amorphous ZrO<sub>2</sub>/P<sub>2</sub>O<sub>5</sub>-doped SiO<sub>2</sub> (10.7 mol% ZrO<sub>2</sub> and 7 mol% P<sub>2</sub>O<sub>5</sub>) was studied in ML-r2SCAN+rVV10 (remark: a learned potential made the glass), where its formation energy equals -2.93 eV per atom.

Within ML-r2SCAN+rVV10, amorphous As22Ge3Se71S4 (remark: a learned potential made the glass) is found to have a formation energy of 0.00 eV per atom.

Within ML-r2SCAN+rVV10, amorphous Ge41Sn6Si53 (remark: a learned potential made the glass) is found to have a formation energy of 0.20 eV per atom.

amorphous Sn60In20Al20 oxide was studied in ML-r2SCAN+rVV10 (remark: a learned potential made the glass), where its formation energy equals -2.01 eV per atom.

Within ML-r2SCAN+rVV10, amorphous Se<sub>69</sub>Ag<sub>20</sub>Ga<sub>11</sub> (remark: a learned potential made the glass) is found to have a formation energy of -0.11 eV per atom.

Within ML-r2SCAN+rVV10, amorphous Si93Ca7 oxynitride with 8% N (remark: a learned potential made the glass) is found to have a formation energy of -2.80 eV per atom.

Within ML-r2SCAN+rVV10, amorphous Zn<sub>0.64</sub>Y<sub>0.36</sub>O<sub>0.49</sub>N<sub>0.46</sub> (remark: a learned potential made the glass) is found to have a formation energy of -1.67 eV per atom.

amorphous S<sub>51</sub>Sb<sub>18</sub>Ga<sub>16</sub>Ge<sub>15</sub> was studied in ML-r2SCAN+rVV10 (remark: a learned potential made the glass), where its formation energy equals -0.35 eV per atom.

Within ML-r2SCAN+rVV10, Ni<sub>53</sub>Hf<sub>47</sub> glass (remark: a learned potential made the glass) is found to have a formation energy of -0.37 eV per atom.

amorphous In62W25Ga8Sn5 oxide was studied in ML-r2SCAN+rVV10 (remark: a learned potential made the glass), where its formation energy equals -1.96 eV per atom.

Within ML-r2SCAN+rVV10, amorphous Al<sub>2</sub>O<sub>3</sub>-SrO-TiO<sub>2</sub> (molar ratio 27.4:44.6:28) (remark: a learned potential made the glass) is found to have a formation energy of -3.29 eV per atom.

Within ML-r2SCAN+rVV10, amorphous TiO<sub>2</sub>-P<sub>2</sub>O<sub>5</sub>-La<sub>2</sub>O<sub>3</sub> (molar ratio 70.1:18.8:11) (remark: a learned potential made the glass) is found to have a formation energy of -3.17 eV per atom.

amorphous Al<sub>2</sub>O<sub>3</sub>-In<sub>2</sub>O<sub>3</sub>-ZnO (molar ratio 42.4:27.1:30.5) was studied in ML-r2SCAN+rVV10 (remark: a learned potential made the glass), where its formation energy equals -2.47 eV per atom.

Within ML-r2SCAN+rVV10, amorphous B<sub>0.51</sub>Mg<sub>0.41</sub>Zr<sub>0.08</sub>O<sub>0.92</sub>N<sub>0.28</sub> (remark: a learned potential made the glass) is found to have a formation energy of -2.40 eV per atom.

amorphous Te<sub>65</sub>Se<sub>30</sub>As<sub>5</sub> was studied in ML-r2SCAN+rVV10 (remark: a learned potential made the glass), where its formation energy equals 0.10 eV per atom.

Within ML-r2SCAN+rVV10, amorphous ZrO<sub>2</sub>-La<sub>2</sub>O<sub>3</sub>-HfO<sub>2</sub> (molar ratio 75.9:14.9:9.2) (remark: a learned potential made the glass) is found to have a formation energy of -3.72 eV per atom.

amorphous B<sub>0.57</sub>Si<sub>0.43</sub>O<sub>1.04</sub>N<sub>0.45</sub> was studied in ML-r2SCAN+rVV10 (remark: a learned potential made the glass), where its formation energy equals -2.12 eV per atom.

amorphous SiO<sub>2</sub>-HfO<sub>2</sub>-ZrO<sub>2</sub> (24 mol% HfO<sub>2</sub> and 6 mol% ZrO<sub>2</sub>, balance SiO<sub>2</sub>) was studied in ML-r2SCAN+rVV10 (remark: a learned potential made the glass), where its formation energy equals -3.15 eV per atom.

amorphous SiO<sub>2</sub>-P<sub>2</sub>O<sub>5</sub>-BaO (molar ratio 54.7:24.2:21.1) was studied in ML-r2SCAN+rVV10 (remark: a learned potential made the glass), where its formation energy equals -2.80 eV per atom.

amorphous B<sub>2</sub>O<sub>3</sub> was studied in ML-r2SCAN+rVV10 (remark: a learned potential made the glass), where its formation energy equals -2.56 eV per atom.

amorphous Te<sub>42</sub>Ge<sub>21</sub>Se<sub>19</sub>Ag<sub>18</sub> was studied in ML-r2SCAN+rVV10 (remark: a learned potential made the glass), where its formation energy equals -0.01 eV per atom.

amorphous Si<sub>71</sub>Te<sub>29</sub> was studied in ML-r2SCAN+rVV10 (remark: a learned potential made the glass), where its formation energy equals 0.13 eV per atom.

Within ML-r2SCAN+rVV10, amorphous HfO<sub>2</sub>-SrO (molar ratio 52:48) (remark: a learned potential made the glass) is found to have a formation energy of -3.53 eV per atom.

Within ML-r2SCAN+rVV10, amorphous Te<sub>78</sub>P<sub>19</sub>As<sub>3</sub> (remark: a learned potential made the glass) is found to have a formation energy of 0.16 eV per atom.